formula; space group; system; functional; remark; formation energy with the Fermi level at midgap [eV]
Be2Sn2As3P; C2; O on As's site, in the growth that favours it most; ML-r2SCAN with HSE06 band edges; further charges may be stable; 3.3
Cu3GdO3; Pnna; substitutional carbon on the oxygen site (CO), optimal growth conditions for forming the defect; ML-r2SCAN with HSE06 band edges; further charges may be stable; 6.5